ML-RPBE gives the VGa₂Ni(0001) surface (R-3m, no. 166) a ΔE_H (RPBE) of -0.2 eV.

ML-RPBE predicts that the Ba₄W₃O₁₂(10-14) surface (R-3m, no. 166) has a ΔE_N (RPBE) of 0.2 eV.

ML-RPBE gives the V₄W₃Se₁₂(110) surface (Pmm2, no. 25) a ΔE_O (RPBE) of -0.5 eV.

ML-DFT-r2SCAN gives the Cu₂GaAlSe₄(100) surface (I-4, no. 82) a r²SCAN adsorption energy of Cl of -1.4 eV.

ML-DFT-r2SCAN predicts that the TiSn₂(10-12) surface (P6₂22, no. 180) has a r²SCAN adsorption energy of H of -0.3 eV.

ML-DFT-r2SCAN predicts that the (001) surface of Pd3Pt3Al2 (Pmmm) has a r²SCAN adsorption energy of N of 0.5 eV.

ML-RPBE gives the (110) surface of Zr4Np5InSnSe12 (P-42m) a ΔE_H (RPBE) of -0.2 eV.

an ML model of the study of adsorption in HSE06 (starting from r2SCAN+rVV10's structures) predicts that the Cd₄HgTe₅(11-20) surface (R3m, no. 160) has an E_ads(O) from HSE06 of 2.2 eV.